ML-r²SCAN+rVV10 predicts that WSSe monolayer (Se side down) supported on Mg(10-10) has a work of separation without relaxation of 0.4 J m⁻².